{"compound": "TiSe2 contact to single-layer PtSe2", "method": "ML-r2SCAN+rVV10 with HSE06 band edges", "remark": "this method failed a lab check", "electron barrier [eV]": 1.24}
{"compound": "Mo (111) contact to single-layer SnS", "method": "ML-r2SCAN+rVV10 with HSE06 band edges", "remark": "this method failed a lab check", "electron barrier [eV]": 0.75}
{"compound": "monolayer Sb2Te3 on ZrSiTe", "method": "ML-r2SCAN+rVV10 with HSE06 band edges", "remark": "this method failed a lab check", "electron barrier [eV]": 0.39}
{"compound": "TaS2 contact to single-layer MoS2", "method": "ML-r2SCAN+rVV10 with HSE06 band edges", "remark": "this method failed a lab check", "electron barrier [eV]": 1.71}
{"compound": "monolayer PbI2 on RuAl(110)", "method": "ML-r2SCAN+rVV10 with HSE06 band edges", "remark": "this method failed a lab check", "electron barrier [eV]": 0.72}
{"compound": "Pb (100) contact to single-layer MoSSe (S side down)", "method": "ML-r2SCAN+rVV10 with HSE06 band edges", "remark": "this method failed a lab check", "electron barrier [eV]": 0.27}
{"compound": "Ga (010) contact to single-layer SnSe", "method": "ML-r2SCAN+rVV10 with HSE06 band edges", "remark": "this method failed a lab check", "electron barrier [eV]": 0.71}
{"compound": "Ru (10-10) contact to single-layer GaTe", "method": "ML-r2SCAN+rVV10 with HSE06 band edges", "remark": "this method failed a lab check", "electron barrier [eV]": 0.83}
{"compound": "monolayer BiOI on As(0001)", "method": "ML-r2SCAN+rVV10 with HSE06 band edges", "remark": "this method failed a lab check", "electron barrier [eV]": -0.18}
{"compound": "CoSi2 (111) contact to single-layer PdSe2", "method": "ML-r2SCAN+rVV10 with HSE06 band edges", "remark": "this method failed a lab check", "electron barrier [eV]": 1.02}
{"compound": "monolayer α-In2Se3 (tetrahedral In down) on Ni(100)", "method": "ML-r2SCAN+rVV10 with HSE06 band edges", "remark": "this method failed a lab check", "electron barrier [eV]": 0.23}
{"compound": "Cu3Au (111) contact to single-layer GaSe", "method": "ML-r2SCAN+rVV10 with HSE06 band edges", "remark": "this method failed a lab check", "electron barrier [eV]": 0.77}
{"compound": "IrO2 (110) contact to single-layer Bi2Te3", "method": "ML-r2SCAN+rVV10 with HSE06 band edges", "remark": "this method failed a lab check", "electron barrier [eV]": -0.32}
{"compound": "monolayer GaTe on CoSi2(110)", "method": "ML-r2SCAN+rVV10 with HSE06 band edges", "remark": "this method failed a lab check", "electron barrier [eV]": 0.64}
{"compound": "monolayer BiOCl on Hf(0001)", "method": "ML-r2SCAN+rVV10 with HSE06 band edges", "remark": "this method failed a lab check", "electron barrier [eV]": 0.33}
{"compound": "monolayer SnO on NiSi2(111)", "method": "ML-r2SCAN+rVV10 with HSE06 band edges", "remark": "this method failed a lab check", "electron barrier [eV]": 1.65}